compound	space group	case	functional	tunnelling percent of conductivity
BaAl4O7	Pnma	at 300 K	ML-r2SCAN meta-GGA	31
YGe<sub>2</sub>NbO<sub>7</sub>	#5	T = 300 K	ML-r2SCAN meta-GGA	18
HfSn3O5	C2/m	at 300 K	ML-r2SCAN meta-GGA	6
K2Sr2ZrSiO7	P-3m1	at 300 K	ML-r2SCAN meta-GGA	17
AcHSe	#194	T = 300 K	ML-r2SCAN meta-GGA	1
Zn<sub>4</sub>SeS<sub>3</sub>	#160	T = 300 K	ML-r2SCAN+rVV10	1
LaAgTe<sub>2</sub>	#10	T = 300 K	ML-r2SCAN+rVV10	11
Zn<sub>4</sub>Be<sub>3</sub>Si<sub>3</sub>O<sub>12</sub>Te	#218	T = 300 K	ML-r2SCAN meta-GGA	4
SrZnO2	P3121	at 300 K	ML-r2SCAN meta-GGA	24
Mg5Al4S11	Pmmm	at 300 K	ML-r2SCAN meta-GGA	10
SrZrN<sub>2</sub>	#194	T = 300 K	ML-r2SCAN meta-GGA	7
NiZn<sub>2</sub>CaO<sub>4</sub>	#121	T = 300 K	ML-r2SCAN meta-GGA	2
RbTi2Cl7	P2/c	at 300 K	ML-r2SCAN+U+rVV10	24
Sr<sub>2</sub>Al(BO<sub>3</sub>)<sub>2</sub>	#21	T = 300 K	ML-r2SCAN+U	12
NaY(SeO<sub>4</sub>)<sub>2</sub>	#82	T = 300 K	ML-r2SCAN meta-GGA	13
Ba<sub>2</sub>SiZrO<sub>6</sub>	#225	T = 300 K	ML-r2SCAN meta-GGA	5
LaYO<sub>2</sub>Te	#107	T = 300 K	ML-r2SCAN meta-GGA	3
mercuric chromate	#63	T = 300 K	ML-r2SCAN meta-GGA	25
CrPS	#186	T = 300 K	ML-r2SCAN+rVV10	0
Mn2P2Se6	C2/m	at 300 K	ML-r2SCAN+rVV10	3
Li3FeCr2O6	C2/m	at 300 K	ML-r2SCAN+U	7
LiDyO2	R-3m	at 300 K	ML-r2SCAN+rVV10	9
CsAcZnTe<sub>3</sub>	#63	T = 300 K	ML-r2SCAN+rVV10	10
NaCdSiAgO4	P1	at 300 K	ML-r2SCAN meta-GGA	21